Machine-learning estimates, not calculations

{"formula": "4H-SiC", "sg": "P63mc", "case": "F_i defect and a single Ge atom replacing C side by side", "xc": "ML-estimated HSE06", "binding energy of the pair in charge state -1 [eV]": 0.24}